# Learned estimates of DFT results

amorphous Mg0.41Al0.36Ba0.19Si0.04Ox was studied in ML-HSE06 (remark: a learned potential made the glass), where its estimated gap with tail states equals 4.73 eV.
Within an ML model of a dielectric-dependent hybrid with spin–orbit coupling, the Sr0.5Ba0.5ZrO3/SrZrO3 interface, (001) orientation, at the in-plane lattice constant of Sr0.5Ca0.5HfO3 (remark: this method failed a lab check) is found to have an electron barrier from the first layer into the second of 0.33 eV.
P-3m1 TiS2(0001) on P63mc CdSe(0001)B, fit 2 was studied in ML-r2SCAN+rVV10 with HSE06 band edges, where its valence offset (film less substrate) equals -0.03 eV.
Within ML-r2SCAN+rVV10, the (001) facet of GaAg2 [I4/mmm] is found to have a surface energy of 1.11 J/m².